Q: What does ML-r2SCAN+U give for B4Mo3O15 (#6) (remark: without LO-TO splitting)?
A: The highest phonon wavenumber at q = 0 (without LO–TO splitting) is 1443 1/cm.